# Values estimated by a neural network

Formula, Symmetry, System, Method, Remark, Result
TlSbSeS, P21/m, "Se on Tl's site, in the growth that favours it most", ML-r2SCAN with HSE06 band edges, further charges may be stable, defect formation energy with EF halfway between the VBM and CBM 0.9 eV
Ga2SnTe4, P4/n, "Te-on-Sn antisite (Te_Sn), in the growth environment that most promotes this defect", ML-r2SCAN+rVV10 with HSE06 band edges, further charges may be stable, defect formation energy with EF halfway between the VBM and CBM 1.0 eV
Ag2O (silver oxide), Ibam, "O self-interstitial (O_i), in the growth environment that most promotes this defect", ML-r2SCAN with HSE06 band edges, further charges may be stable, defect formation energy with EF halfway between the VBM and CBM 1.5 eV
CaAgP, P21/m, N-on-P substitution (N_P), "an ML model of the study of a defect (r2SCAN, against HSE06's band edges)", further charges may be stable, "defect formation energy E_f (EF at midgap, most favorable chemical potentials) 2.6 eV"
Ba3Al2O6, I4/mmm, "La on Ba's site, in the growth that favours it most", ML-r2SCAN with HSE06 band edges, further charges may be stable, defect formation energy with EF halfway between the VBM and CBM -1.5 eV
orthorhombic scandium molybdate, -, Ni in an interstitial position (Ni_i), "an ML model of the study of a defect (r2SCAN, against HSE06's band edges)", further charges may be stable, "defect formation energy E_f (EF at midgap, most favorable chemical potentials) 0.1 eV"
B2S3, Pbcn, "interstitial H, in the growth that favours it most", ML-r2SCAN with HSE06 band edges, further charges may be stable, defect formation energy with EF halfway between the VBM and CBM 2.0 eV
ordered Mg0.25Cd0.75Se, P-43m, "H in an interstitial position (H_i), in the growth environment that most promotes this defect", ML-r2SCAN+rVV10 with HSE06 band edges, further charges may be stable, defect formation energy with EF halfway between the VBM and CBM 1.6 eV
Sr2Bi2O2Se3, C2/m, "C-on-Bi substitution (C_Bi), in the growth environment that most promotes this defect", ML-r2SCAN with HSE06 band edges, further charges may be stable, defect formation energy with EF halfway between the VBM and CBM 3.1 eV
PtS2, P-3m1, "Mn on Pt's site, in the growth that favours it most", ML-r2SCAN+rVV10 with HSE06 band edges, further charges may be stable, defect formation energy with EF halfway between the VBM and CBM 0.1 eV
Nb2O5 (niobium pentoxide), C2/c, Fe in an interstitial position (Fe_i), "an ML model of the study of a defect (r2SCAN, against HSE06's band edges)", further charges may be stable, "defect formation energy E_f (EF at midgap, most favorable chemical potentials) -2.1 eV"
Na2GaBi, Cmcm, "Ga-on-Na antisite (Ga_Na), in the growth environment that most promotes this defect", ML-r2SCAN+rVV10 with HSE06 band edges, further charges may be stable, defect formation energy with EF halfway between the VBM and CBM 0.9 eV
Mg2Cd2HgSe6, I-42m, "Mg vacancy defect (Vac_Mg), in the growth environment that most promotes this defect", ML-r2SCAN with HSE06 band edges, further charges may be stable, defect formation energy with EF halfway between the VBM and CBM 1.6 eV
enargite (Cu3AsS4), -, "Ge-on-As substitution (Ge_As), in the growth environment that most promotes this defect", ML-r2SCAN with HSE06 band edges, further charges may be stable, defect formation energy with EF halfway between the VBM and CBM 0.0 eV
S2TeHg, Pm, H in an interstitial position (H_i), "an ML model of the study of a defect (r2SCAN+rVV10, against HSE06's band edges)", further charges may be stable, "defect formation energy E_f (EF at midgap, most favorable chemical potentials) 0.8 eV"
enargite-type copper selenophosphate, -, "Se vacancy defect (Vac_Se), in the growth environment that most promotes this defect", ML-r2SCAN with HSE06 band edges, further charges may be stable, defect formation energy with EF halfway between the VBM and CBM 1.3 eV